A fitted model's guesses for materials that may not exist (not simulated directly).

ML-r2SCAN+rVV10 with HSE06 band edges run on zirconium carbide (100)–single-layer MoSSe (S side down) interface (remark: this method failed a lab check) finished: Schottky barrier Φ_n = 0.13 eV
ML-r2SCAN, from the Fermi surface run on SrCa4Au2 (space group P2_1/m) finished: average plasma frequency ω_p = 2.64 eV
ML-r2SCAN+rVV10 run on stack of two TaTe4I monolayers (remark: this method failed a lab check) finished: energy per unit area required to separate the layers = 0.289 J/m^2
ML-DFT (r2SCAN) run on K2Y2HfSe6 (space group I-42m) finished: CBM effective mass = 0.79 m0
ML-r2SCAN+rVV10 with HSE06 band edges run on tantalum(111) contact to Cu2SiS3(010) (remark: this method failed a lab check) finished: Schottky barrier Φ_n = 1.36 eV
ML-DFT (r2SCAN) run on Ba2LaCu4 (space group R-3m), (0001) facet finished: workfunction = 2.64 eV
ML-DFT (r2SCAN) run on Mg2Zn2Al3 (space group C2/m), neutral Zn vacancy defect, Zn-rich growth conditions finished: ΔE_f = 0.51 eV
ML-HSE06, on the structure from r2SCAN run on La3NiSiS7 (space group P212121) finished: ion-clamped dielectric constant from the HSE06 hybrid functional = 6.18
ML-r2SCAN with HSE06 band edges run on Ir2Si/CdZnTe2(110) interface (remark: this method failed a lab check) finished: Schottky barrier Φ_n = 0.59 eV
ML-RPBE run on LaNi3Cu2 (space group P6/mmm), (10-12) facet finished: E_ads of CO (RPBE) = -1.93 eV
ML-DFT (r2SCAN) run on Li2BaBi2 (space group P4/nmm) finished: elastic shear modulus = 19.2 GPa
ML-HSE06 on a learned potential's paths run on Ba2ZrSe4 (space group I4/mmm), Ba migration by the vacancy mechanism, charge: 2, path: the easiest finished: diffusion energy barrier = 0.81 eV
ML-r2SCAN+U run on Sr4Cu6F19 (space group I23) finished: formation energy per atom = -2.79 eV/atom
ML-r2SCAN+rVV10 run on amorphous 61.6HfO2·12.8Nb2O5·22.1SiO2·3.5Al2O3 (remark: a learned potential made the glass) finished: density ρ = 6.48 g cm⁻³
ML-HSE06 with spin–orbit coupling run on Al0.5625Ga0.4375As0.9375Sb0.0625/Hg0.0625Zn0.9375S0.4375Se0.375Te0.1875 (substrate: GaAs(001)) (remark: this method failed a lab check) finished: barrier height for holes going from Al0.5625Ga0.4375As0.9375Sb0.0625 to Hg0.0625Zn0.9375S0.4375Se0.375Te0.1875 = 0.58 eV
ML-r2SCAN+rVV10 run on amorphous In9As25Sb27Se39 (remark: a learned potential made the glass) finished: density ρ = 5.37 g cm⁻³